Learned estimates of DFT results for possibly hypothetical materials

With ML-r2SCAN, we obtain for orthorhombic V4RbO10 [Cmcm] a formation energy of -2.54 eV atom⁻¹.
With ML-r²SCANh, we obtain for monoclinic GeP [C2/c] a formation energy of -0.01 eV atom⁻¹.